formula	space group	case	method	result
MgAgAsS<sub>4</sub>	I-4	at 300 K	ML-DFT-r2SCAN	isotopically pure lattice thermal conductivity 1.18 W/(m K)
In<sub>2</sub>Ca<sub>3</sub>Sr<sub>3</sub>P<sub>3</sub>N<sub>3</sub>	P-31m	at 300 K	ML-DFT-r2SCAN	isotopically pure lattice thermal conductivity 2.93 W/(m K)
TbNi(SO4)(OH)3	P212121	at 300 K	ML-r2SCAN+U	isotopically pure lattice thermal conductivity 2.09 W/(m K)
Ta<sub>7</sub>PbO<sub>19</sub>	C2	-	ML-DFT-r2SCAN	mean lattice thermal conductivity with one isotope of each element at 300 K by the Boltzmann equation in r2SCAN 2.25 W/(m K)
Na2YScFe2H12	I-42d	temperature: 300	ML-DFT-r2SCAN	mean lattice thermal conductivity with one isotope of each element at 300 K by the Boltzmann equation in r2SCAN 4.5 W/(m K)
Au<sub>2</sub>NiF<sub>8</sub>	P2<sub>1</sub>/c	at 300 K	ML-DFT-r2SCAN	isotopically pure lattice thermal conductivity 1.83 W/(m K)
MgSi<sub>3</sub>S<sub>2</sub>	R-3m	at 300 K	ML-r2SCAN+rVV10	isotopically pure lattice thermal conductivity 17.9 W/(m K)
LuTe<sub>2</sub>	C2/m	at 300 K	ML-DFT-r2SCAN	isotopically pure lattice thermal conductivity 3.04 W/(m K)
PtZrGe	F-43m	temperature: 300	ML-DFT-r2SCAN	mean lattice thermal conductivity with one isotope of each element at 300 K by the Boltzmann equation in r2SCAN 17.2 W/(m K)
HgCu<sub>2</sub>SiS<sub>4</sub>	Pmn2<sub>1</sub>	at 300 K	ML-DFT-r2SCAN	isotopically pure lattice thermal conductivity 1.51 W/(m K)
Hf3Zr8TeO24	C2/c	at 300 K	ML-DFT-r2SCAN	isotopically pure lattice thermal conductivity 3.5 W/(m K)
CsK2NpO5	Immm	at 300 K	ML-DFT-r2SCAN	isotopically pure lattice thermal conductivity 1.65 W/(m K)